Predictions of a model fitted to DFT (not first-principles results).

When a pair of Bi_Ta and Ta_Bi antisite defects in Sr<sub>2</sub>BiTaO<sub>6</sub> (Fm-3m) (charge: 0) is calculated with ML-DFT-r2SCAN, the site-exchange energy for two neighboring atoms is 1.19 eV.
We ran ML-DFT-r2SCAN on a pair of Sc_In and In_Sc antisite defects in ScInO<sub>3</sub> (P6<sub>3</sub>cm) (charge: 0) and found that its site-exchange energy for two neighboring atoms is 0.07 eV.
When Ge and Ti on each other's sites in Co8GeTi7O24 (I4mm) (charge: 0) is calculated with ML-DFT-r2SCAN, the site-exchange energy for two neighboring atoms is -0.16 eV.
When a pair of Cu_Zr and Zr_Cu antisite defects in BaCu<sub>3</sub>Zr<sub>4</sub>O<sub>12</sub> (Im-3) (charge: 0) is calculated with ML-DFT-r2SCAN, the site-exchange energy for two neighboring atoms is 1.89 eV.
We ran ML-DFT-r2SCAN on a pair of Mn_Pd and Pd_Mn antisite defects in LiMn<sub>2</sub>Pd<sub>3</sub> (P4/nmm) (charge: 0) and found that its site-exchange energy for two neighboring atoms is 0.42 eV.
We ran ML-DFT-r2SCAN on a pair of Li_Ti and Ti_Li antisite defects in Ti<sub>3</sub>Li<sub>3</sub>O (Cccm) (charge: 0) and found that its site-exchange energy for two neighboring atoms is 0.95 eV.
When O and Zn on each other's sites in Mg5Zn3O8 (P4/mmm) (charge: 0) is calculated with ML-DFT-r2SCAN, the site-exchange energy for two neighboring atoms is 9.06 eV.
We ran ML-DFT-r2SCAN on Ba and Mo on each other's sites in Ba2MoO5 (Pnma) (charge: 0) and found that its site-exchange energy for two neighboring atoms is 6.06 eV.